README: all listed values are machine-learned estimates of what the stated method would give and should not be cited as calculations or measurements. Some random noise has been added.

The work of separation for Pb(001)/NiSi(111) (MnP type) with H at 0.56 monolayer coverage between film and substrate (remark: this method has passed no lab check, and failed one on pairs that react), according to estimated r2SCAN+rVV10, is 1.0 J m-2.
In the estimated HSE06 description of Te on O's site next to interstitial Zr in HfO2 (Pca21), the binding energy (positive if they attract) (between neutral defects) is about 1.1 eV.
Using estimated r2SCAN, we find that the interfacial segregation energy (energy at the preferred interface site, taking the semiconductor interior as zero) for a substitutional As atom placed at the Ga-on-Si(110) interface (remark: an idealized interface) is -0.6 eV.
Within estimated r2SCAN, the interface segregation energy (referenced to the dopant inside the semiconductor, negative if the best interface site attracts it) for a substitutional Mg atom at the interface of Ga on Si(110) (remark: an idealized interface) comes to -1.99 eV.
The estimated HSE06 functional places the E$_b$ (neutral defects, isolated defects minus complex) for the tantalum–nickel complex (Ta$_{Si}$–Ni$_{Si}$) in zinc-blende Si$_{0.5}$Ge$_{0.5}$ (#216, chemically ordered alloy) at 2.1 eV.
Estimated r2SCAN segregation energy (final minus initial energy as the dopant leaves the semiconductor interior for the best interface site) for the Ni<sub>2</sub>Ge/Ge(110) heterointerface hosting an interstitial Zn atom (remark: an idealized interface): -2.08 eV.
Q: What is the estimated HSE06 E$_{bind}$ (neutral pair from neutral constituents, energy released on pairing) for a complex of C substituting for W and a Ni interstitial ($\mathrm{C_{W}}$–$\mathrm{Ni_{i}}$) in 2H-WSe$_2$ (P6$_3$/mmc)? A: about 3.30 eV.
